compound & symmetry & case & functional & ionization potential [eV] \\
\hline
Ba$_3$PO$_2$N$_2$H & P2$_1$/c & (10-1) face & ML-r2SCAN & 2.55 \\